# Predictions of a model fitted to DFT

With ML-r2SCAN+rVV10 with HSE06 band edges, we obtain for an AlInAs2(100) (P-4m2) [zincblende (110)]/Ge(100) (Fd-3m) heterostructure, fit 4 a valence band lineup (AlInAs2 measured from Ge) of -0.80 eV. Calculations on La2BiV3O12 in C2/c with ML-HSEsol yield an estimated band-gap energy of 4.24 eV. Calculations on a ZnGeO3(0001) (R-3)/La2Zr2O7(110) (Fd-3m) heterostructure with ML-r2SCAN+rVV10 with HSE06 band edges yield a valence band lineup (ZnGeO3 measured from La2Zr2O7) of -0.24 eV. With ML-DFT (r2SCAN), we obtain for the (105) surface of Ca2CeSe3 in I4/mmm a surface energy per unit area of 0.62 J/m^2. Calculations on a dilute Nb solute in Ag in P63/mmc with ML-DFT (r2SCAN) yield a solution enthalpy referenced to the pure solute element of 1.84 eV. Calculations on single-layer h-BN supported on Co(10-10) with ML-r2SCAN+rVV10 yield an unrelaxed separation energy per unit area of 0.53 J/m^2. Calculations on Fe6Ni3TeO15 in R32, rhombohedral with ML-r2SCAN+U yield a shear modulus μ of 78 GPa. Calculations on MgAl2Se4(0001) (R-3m) with a ZrPtGe(001) (Pnma) overlayer with ML-r2SCAN+rVV10 (remark: this method failed a lab check) yield an ideal work of separation (W_sep) of 0.53 J/m^2.